Estimates, from a fitted model

# ML-estimated fundamental gap [electron-volts]; ML-estimated volume per atom [Å³]
Ba₄GaAgSe₆: 2.3 30
CaLu₂Te₀.₂₄S₃.₇₆: 2.7 24
RbHo₂CuSe₄: 1.7 26
Gd₀.₆Sm₀.₄ScO₃: 5.6 12.7
B₅IO₇ (Ibca, #73): 5.5 13.6
NaInTe₂S₆: 2.0 25
RbPrZnTe₃: 1.7 36
Sm₃Fe(SO)₃: 1.3 17.6
Sr₃PrRhO₆: 2.3 14.6
Li4In3Mo2O4F13: 2.5 11.8
CdS₄SiTl₂: 2.5 25
Zn₃In₂S₀.₀₆Se₅.₉₄: 2.0 25
ordered TlTe₀.₅Se₁.₅ (Pnma, #62): 1.1 30
InP₀.₄₂Sb₀.₅₈: 0.42 30
MnSPbO: 1.6 19.1
Al1.84B0.16O3: 7.7 10.6